However they are worded, all statements below give machine-learned estimates of the named method's results, not calculations or measurements. Some random noise has been added.

The entry for the complex formed by a Na interstitial defect and a Cr interstitial defect (Na_i–Cr_i) in zircon (ZrSiO4) records the surrogate hybrid DFT (HSE06) association energy for neutral defects (positive = bound) as 0.1 eV.
The surrogate hybrid DFT (HSE06) prediction for the complex binding energy (neutral defects, energy released on pairing) of the Bi–Cr complex (BiO–CrGa) in monoclinic Ga2O3 is -0.1 eV.
[surrogate hybrid DFT (HSE06)] The interstitial detachment energy (cost of moving the added interstitial far from the cluster, all species neutral) for the complex formed when the Ni_i defect joins the vacancy-centred As3V cluster in silicon is 2.7 eV.
This section concerns selenium on the Si sublattice where Ca₅Ge₃ meets SiGe(110) (remark: an idealized interface), whose interfacial segregation energy (energy at the preferred interface site, taking the semiconductor interior as zero) in surrogate DFT (r2SCAN) is -2.2 eV.
What does surrogate hybrid DFT (HSE06) give for the incremental interstitial binding energy of an interstitial nitrogen atom held at a single C4V defect in Ge (remark: all defects neutral)? 3.1 eV.
For a system consisting of the In(101)/Mo₂N(100) boundary decorated with 6.0 atoms/nm² of manganese (remark: this method has passed no lab check, and failed one on pairs that react), the surrogate r²SCAN+rVV10 work of adhesion (energy per area to part the interface into relaxed surfaces, leaving the impurity where the energy is lower) is 2.8 J/m2.
The surrogate hybrid DFT (HSE06) functional places the overall binding energy for a vacancy decorated with one Te and three C on adjacent substitutional sites in diamond cubic elemental silicon (remark: all defects neutral) at about 4.9 eV.
In the surrogate r²SCAN+rVV10 description of Os(0001) in contact with CaF₂(111) across an interface containing magnesium at 6.7 atoms per nm² (remark: this method failed a lab check: a work of adhesion's change between two substrates), the relaxed separation energy per unit area is about 1.27 J/m2.
Our surrogate DFT (r2SCAN) estimate of the best-site segregation energy (interface minus semiconductor interior) for YPt₂ on Si(110) with one zinc atom in an interstitial position at the interface (remark: an idealized interface) is -1.36 eV.
Method: surrogate hybrid DFT (HSE06); property: binding energy Eb for neutral defects (energy released on pairing); structure: a defect pair of sodium at an interstitial site and manganese at an interstitial site (Na_i–Mn_i) in zinc blende gallium(III) arsenide (F-43m); value: 0.8 eV.
[surrogate hybrid DFT (HSE06)] The pair binding energy (neutral defects, isolated defects minus complex) for the Auᵢ–As_{Ge} pair in germanium is 0.4 eV.
If surrogate DFT (r2SCAN) is used for an interface holding 13.7 atoms of sulfur per square nanometre between Rh(111) and CaCO₃(101̄4) (remark: not checked against measurements), the resulting relaxed separation work (lower of the values for leaving the impurity on the film or on the substrate) is about 0.1 J/m2.
We report the surrogate hybrid DFT (HSE06) binding energy for neutral defects (positive = bound) for a defect pair of niobium replacing germanium and selenium replacing germanium (NbGe–SeGe) in zincblende Si₀.₅Ge₀.₅ (compositionally ordered alloy) as 0.8 eV.
Q: What is the surrogate r²SCAN+rVV10 work of adhesion (energy per area to part the interface into relaxed surfaces, leaving the impurity where the energy is lower) for Ti-terminated TiB₂(0001) covered first with 9.7 nitrogen atoms per square nanometre and then with Al₃Sc(111) (remark: this method has passed no lab check, and failed one on pairs that react)? A: about 3.5 J/m2.
Note that the surrogate DFT (r2SCAN) segregation energy for ScNiSi on Si(111) with substitutional phosphorus at the interface (remark: an idealized interface) is about -2.1 eV.
For a layer of Ag(111) on a substrate of Si₂N₂O(010) with hydrogen at 11.6 atoms per nm² sandwiched between them (remark: this method failed its lab check), the relaxed work of adhesion at the surrogate r²SCAN+rVV10 level of theory is about 0.32 J/m2.
At the surrogate hybrid DFT (HSE06) level, the binding energy (neutral defects, energy released on pairing) for Te on O's site next to W on Si's site in Si2N2O (Cmc21) is about 1.6 eV.
Surrogate hybrid DFT (HSE06) | the Ru(i)–Co(i) complex in α-Ge | Eb (neutral pair from neutral constituents, isolated defects minus complex) | 1.3 eV
